Surrogate-model predictions for real and hypothetical materials (not simulated directly)

With ML-r2SCAN, we obtain for a (100)-oriented triclinic Ba2AlV2PO11 surface (space group P-1, No. 2) a surface energy σ of 0.6 J/m^2.
Calculations on Ir(111) on top of MgF2(110) with ML-r2SCAN+rVV10 with HSE06 band edges (remark: this method failed a lab check) yield a φ_Bn of 3.5 eV.
With ML-r2SCAN, we obtain for a pair of Ba_La and La_Ba antisite defects in monoclinic Ba2LaSbO6 (space group C2/m, No. 12) (charge: 0) an antisite pair formation energy (nearby sites) of 1.8 eV.
With ML-r2SCAN+rVV10 with HSE06 band edges, we obtain for the Pt(001)/V2O5(001) interface a φ_Bn of 0.5 eV.
With ML-r2SCAN+D4, we obtain for a (001) slab of triclinic UVO3(AsO4)(SeO4) (space group P-1, No. 2) a valence band maximum below the vacuum level of 8.8 eV.
With ML-r2SCAN with HSE06's shift, we obtain for amorphous aluminum yttrium boron oxynitride (Al0.73Y0.16B0.11O0.614N0.59) (remark: a learned potential made the glass; this method failed a lab check) an estimated Tauc optical gap of 4.3 eV.
With ML-PBEsol, we obtain for tetragonal FeSn2Ge (space group P4_2/mnm, No. 136) a resistivity ρ at 300 K of 70 μΩ cm.
With ML-r2SCAN, we obtain for a (100)-oriented monoclinic K3Ta2Ga15Ni4Rh12 surface (space group Cm, No. 8) a surface energy σ of 0.2 J/m^2.